{"formula": "RuAl on Ge(001)", "xc": "ML-r2SCAN with HSE06 band edges", "remark": "this method failed a lab check", "electron barrier [eV]": 0.65}
{"formula": "CaSn(BO3)2", "sg": "R-3", "case": "N_O, in the growth environment that most promotes this defect", "xc": "ML-r2SCAN with HSE06 band edges", "remark": "further charges may be stable", "formation energy with Fermi level in mid gap [eV]": 2.96}
{"formula": "SrLi7Te2Se2O2", "sg": "P21", "case": "neutral O vacancy, O-rich", "xc": "ML-r2SCAN+rVV10", "formation energy [eV]": 3.65}
{"formula": "GaAl3O6", "sg": "R-3", "case": "H_i", "xc": "an ML model of the study of a defect (r2SCAN, against HSE06's band edges)", "remark": "further charges may be stable", "defect's formation energy in mid-gap, under the growth that favours it [eV]": 1.71}
{"formula": "In0.5625Ga0.4375As/ZnS0.1875Te0.8125 on InP(001)", "xc": "ML-HSE06 + SOC", "remark": "this method failed a lab check", "hole barrier from the first layer into the second [eV]": 0.12}
{"formula": "Np3Ga2Ge", "sg": "Pbcm", "case": "(010) surface", "xc": "ML-r2SCAN", "adsorption energy of CO by r2SCAN [eV]": -1.54}
{"formula": "Ba2BiFeS5", "sg": "Pnma", "case": "Bi on Ba's site, in the growth that favours it most", "xc": "ML-r2SCAN with HSE06 band edges", "remark": "further charges may be stable", "formation energy with Fermi level in mid gap [eV]": 0.30}
{"formula": "UPt6Al", "sg": "Cmmm", "case": "(021) surface", "xc": "ML-r2SCAN", "surface energy [J/m²]": 1.67}
{"formula": "β-Al0.75In0.5Ga0.75O3–β-Al0.75Ga1.25O3 heterointerface, strained to β-Al0.5In0.25Ga1.25O3 (010)", "xc": "an ML model of a dielectric-dependent hybrid + SOC", "remark": "this method failed a lab check", "hole barrier from the first layer into the second [eV]": 0.01}
{"formula": "amorphous La54Si46 oxynitride with 6% N", "xc": "ML-r2SCAN", "remark": "a learned potential made the glass", "static dielectric constant": 15.7}
{"formula": "Mn3FeCu16Se16", "sg": "Cmmm", "case": "(010)-oriented surface", "xc": "ML-r2SCAN", "surface energy [J/m²]": 0.25}
{"formula": "Pm-3m Ni3Ge(111) on P-3m1 HfS2(0001)", "xc": "ML-r2SCAN+rVV10 with HSE06 band edges", "remark": "this method failed a lab check", "electron barrier [eV]": 0.22}